Estimates, from a fitted model

Table. ML-estimated electron affinity [eV].
Cu0.89Mg0.11O (copper magnesium oxide) 4.1
RbNa2As (rubidium sodium arsenide) 1.6
As4BaMn2Sn 3.6